- non-crystalline Al₂₈Se₃₀Sn₁₀Te₃₂: ML-r2SCAN+rVV10 (remark: a learned potential made the glass) formation energy per atom -0.5 eV/atom
- 81.7GeO2-9.5Al2O3-8.9Ta2O5 glass (mol%): ML-HSE06 (remark: a learned potential made the glass) predicted gap with tail states 4.8 eV
- Na₃HfSnSi₃O₁₂ (#9): ML-HSE06 static dielectric constant κ 9
- SrYMg₆Ti₂AlO₁₄ (#147): ML-r²SCAN r2SCAN-BTE orientationally averaged lattice thermal conductivity at 300 K in the isotopically pure limit 4 W/(m K)
- Bi₂TeO₆(31-2) surface (#12), from the bulk band edges: ML-r²SCAN valence band maximum below the vacuum level 6.8 eV
- Co₂TeO₆ (#136): ML-r2SCAN+U (remark: without LO-TO splitting) highest Γ-point phonon frequency 806 1/cm
- calcium rhenium oxide (Ca₉ReO₉) (#129): ML-r²SCAN G 84 GPa
- Na(110) on CaO(001) (rock salt structure): ML-r2SCAN+rVV10 with HSE06 band edges Φ_Bn 1.9 eV